ML-r2SCAN+U gives Mn2VO6 (P21/c) an estimated energy band gap of 0.42 eV.